Properties predicted by machine learning for possibly hypothetical materials (not first-principles results):

compound & space group & case & theory & remark & result \\
\hline
CaBaNi2H6 & Fm-3m, No. 225 & - & ML-DFT (PBEsol) & - & shear modulus 47.5 GPa \\
CdZnTe2 (001) covered by ScZn & - & - & ML-r2SCAN meta-GGA & - & interface energy -0.18 J/m² \\
GaCrSe3 & Pnma & at 300 K & ML-r2SCAN meta-GGA & - & isotopically pure lattice thermal conductivity 10.7 W/(m K) \\
amorphous indium-silicon-tellurium-selenium (5 at.% In, 7 at.% Si, 73 at.% Te and 15 at.% Se) & - & - & ML-r²SCAN+rVV10 & a learned potential made the glass & Young's modulus 18.6 GPa \\
KTlMg2(BO3)2 & P-1, No. 2 & - & ML-HSE06 hybrid DFT & - & predicted band gap 4.78 eV \\
Cu2IrSn & P63/mmc, No. 194 & (10-12) surface & ML-DFT (PBEsol) & - & work function 4.65 eV \\
SiHgTe2Se5 & Cmme, No. 67 & - & ML-r²SCAN+rVV10 & - & shear modulus 9.3 GPa \\
TiPdGe on α-Ga2O3(0001) & - & - & ML-r2SCAN meta-GGA & - & interface energy -1.75 J/m² \\
amorphous Ti-La-O (cation ratio Ti:La = 64:36) & - & - & ML-r²SCAN+rVV10 & a learned potential made the glass & formation energy -3.54 eV/atom \\
GaRh3 & Pm-3m, No. 221 & (110) surface & ML-RPBE & - & adsorption energy of H by RPBE -0.38 eV \\
CaLuAgTe3 & C2/m, No. 12 & - & ML-r2SCAN meta-GGA & - & electron effective mass 0.37 m_e \\
Ga & I41/amd, No. 141 & isolated Sn impurity & ML-r2SCAN meta-GGA & - & heat of solution from its element 0.65 eV \\
amorphous Zr-Ta-Ti-O (cation ratio Zr:Ta:Ti = 62:22:16) & - & - & ML-r²SCAN with HSE06's shift & a learned potential made the glass; this method failed a lab check & predicted Tauc gap 4.48 eV \\
SrNi5Ge3 & Cmcm, No. 63 & (001) surface & ML-DFT (PBEsol) & - & work function 3.11 eV \\
amorphous Si47Y25Sc15Sr13 oxide & - & - & ML-HSE06 hybrid DFT & a learned potential made the glass & predicted gap with tail states 5.65 eV \\
Hf6NbPdS & Pm, No. 6 & (10-1) surface & ML-rev-vdW-DF2 & - & work function 3.79 eV \\
β-Al0.5In0.5GaO3/β-Al0.75In0.25GaO3 on β-Al0.5Ga1.5O3(−201) & - & - & an ML model of a dielectric-dependent hybrid+SOC & this method failed a lab check & electron barrier from the first layer into the second 0.47 eV \\
Cs2S (100) [Pnma] on Li2S (111) [Fm-3m] & - & - & ML-r²SCAN+rVV10 with HSE06 band edges & - & valence offset (film less substrate) 1.03 eV \\
SrIn2S4 & Fddd, No. 70 & - & ML-HSE06 hybrid DFT & - & predicted band gap 3.22 eV \\
Pd(H) alloy at 600 K & - & - & ML-r2SCAN meta-GGA & - & free energy of segregation to grain boundaries -0.12 eV \\
Ti6SnN & P-31c, No. 163 & (11-22) surface & ML-DFT (PBEsol) & - & work function 3.90 eV \\
SrBa3Bi2 & C2/m, No. 12 & (20-1) surface & ML-r2SCAN meta-GGA & - & work function 2.26 eV \\
AlN (10-10) covered by TiSi2 & - & - & ML-r²SCAN with HSE06 band edges & this method failed a lab check & electron barrier 2.31 eV \\
Zr2Ni2SnP2O13 & P3m1, No. 156 & - & ML-r2SCAN meta-GGA & - & mean lattice thermal conductivity with one isotope of each element at 300 K by the Boltzmann equation in r2SCAN 4.2 W/(m K) \\